Sr0.95Cd0.05S has an ML-estimated band gap of 4.04 electronvolts.
CdBiBr0.95F0.05O2 has an ML-estimated band gap of 2.89 electronvolts.